Predictions of a model fitted to DFT for known or invented materials:

YAgO3 (P63) by ML-r2SCAN+U -> predicted E_g 1.18 eV
cesium lutetium sulfide (CsLuS2) (R-3m), (10-14) face by ML-r2SCAN+rVV10 -> IP 4.42 eV